Approximate values from a learned model for materials that may not exist:

[ML-r²SCAN] hexagonal AgDySn (space group P6_3mc): lowest plasma frequency = 1.33 eV
[ML-r²SCAN] tetragonal IrMn5 (space group I4/mcm): lowest plasma frequency = 2.10 eV